Surrogate-model predictions

{"formula": "monoclinic HfO2", "sg": "P21/c", "case": "vacancy of O next to interstitial Cr", "xc": "ML-predicted HSE06 hybrid DFT", "binding energy (positive if they attract) (v_O(+2) + Cr_i(+4) → v_O–Cr_i(+6)) [eV]": -1.37}
{"formula": "InGaZnO₄", "sg": "P2/m, #10", "case": "Al_Ga–As_O complex, atomically ordered alloy", "xc": "surrogate HSE06 hybrid DFT", "binding energy (positive if they attract) (Al_Ga(0) + As_O(0) → Al_Ga–As_O(0)) [eV]": -0.05}
{"formula": "4H-SiC", "sg": "P6₃mc, #186", "case": "Sc_Si–Liᵢ complex", "xc": "surrogate HSE06 hybrid DFT", "binding energy (positive if they attract) (between neutral defects) [eV]": 3.66}
{"formula": "beta-Ga₂O₃", "case": "N_O–Ni_Ga complex", "xc": "ML-HSE06 hybrid DFT", "binding energy (positive if they attract) (N_O(+2) + Ni_Ga(0) → N_O–Ni_Ga(+2)) [eV]": 1.53}